Estimates for ideal, clean interfaces

When Fd-3m LaRh2(110) on Pmc21 AlGaN2(100) [wurtzite (11-20)] is calculated with ML-estimated r2SCAN+rVV10 (remark: this method failed a lab check: work of separation), the ideal work of separation is 2.15 J/m2.

We ran ML-estimated r2SCAN+rVV10 on Sb(0001) on MgSiN2(100) (β-NaFeO2 structure) (remark: this method failed its lab check) and found that its ideal work of separation is 0.77 J/m2.